{"formula": "Sc4AuAl3", "sg": "#123", "case": "(103) face", "xc": "ML-r2SCAN+rVV10", "vacuum work function [eV]": 3.79}
{"formula": "Hf2BC2", "sg": "#139", "case": "(101) face", "xc": "ML-r2SCAN", "vacuum work function [eV]": 3.22}